Surrogate-model predictions

We ran surrogate HSE06 on the 1NN complex of Ni at an interstitial site with S at a site normally held by O in monoclinic Ga2O3 (remark: shallow levels aren't counted) and found that its transition level below conduction band (+4/+2) is 3.14 eV. We ran ML-estimated HSE06 on Si on the O site next to a Cu atom at an interstitial site in polar orthorhombic HfO2 (remark: shallow levels aren't counted) and found that its CBM-referenced depth of ε(+5/+3) is 3.47 eV. When the Sn_Al-V_Al pair in α-Al2O3 is calculated with ML-estimated HSE06 (remark: shallow levels aren't counted), the +1/0 thermodynamic level below the CBM is 6.99 eV.